MgRu2O4 (I41/a), neutral O vacancy, O-rich / ML-r²SCAN+U / defect formation energy 4.09 eV
cubic Ni2HfSn (Fm-3m), neutral vacancy on the nickel sublattice, Ni-rich / ML-DFT (r2SCAN) / defect formation energy 0.26 eV
trigonal Hf2ScN3 (P-3m1), neutral vacancy on the nitrogen sublattice, N-rich / ML-DFT (r2SCAN) / defect formation energy 3.94 eV
rhombohedral Li3Ti4NbO12 (R3), neutral vacancy on the lithium sublattice, Li-rich / ML-DFT (r2SCAN) / defect formation energy 5.28 eV
RbSb2Ag3Te5 (Cmcm), neutral Te vacancy, Te-rich / ML-r²SCAN+rVV10 / defect formation energy 1.31 eV
monoclinic BaHfSe3 (P2), neutral vacancy on the hafnium sublattice, Hf-rich / ML-r²SCAN+rVV10 / defect formation energy 6.26 eV
orthorhombic ordered NaBa0.5Ca0.5Ta2O6 (Immm), neutral vacancy on the tantalum sublattice, Ta-rich / ML-DFT (r2SCAN) / defect formation energy 1.70 eV
Sr3Pt4Sb4 (Immm), neutral Sr vacancy, Sr-rich / ML-r²SCAN+rVV10 / defect formation energy 3.67 eV
orthorhombic Sr4YTi8N12 (Immm), neutral vacancy on the nitrogen sublattice, N-rich / ML-DFT (r2SCAN) / defect formation energy 3.63 eV
orthorhombic Bi2O2Se (Pnnm), neutral vacancy on the oxygen sublattice, O-rich / ML-DFT (r2SCAN) / defect formation energy 3.33 eV
rhombohedral Ca4IrO6 (R-3c), neutral vacancy on the calcium sublattice, Ca-rich / ML-DFT (r2SCAN) / defect formation energy 5.26 eV
tetragonal ZnAs2 (P4_32_12), neutral vacancy on the zinc sublattice, Zn-rich / ML-r²SCAN+rVV10 / defect formation energy 2.72 eV
sulvanite-type Cu3TaTe4, neutral vacancy on the copper sublattice, Cu-rich / ML-r²SCAN+rVV10 / defect formation energy 0.87 eV
CdAu2SnSe4 (C2/c), neutral Se vacancy, Se-rich / ML-DFT (r2SCAN) / defect formation energy 1.50 eV
hexagonal Ta7Be28TcN29 (P-62m), neutral vacancy on the nitrogen sublattice, N-rich / ML-DFT (r2SCAN) / defect formation energy 2.98 eV
cubic ReIr2 (Fd-3m), neutral vacancy on the rhenium sublattice, Re-rich / ML-DFT (r2SCAN) / defect formation energy 1.92 eV